- 4H-SiC (0001) with a ScSe overlayer: ML-r2SCAN with HSE06 band edges (remark: this method failed a lab check) electron barrier 1.3 eV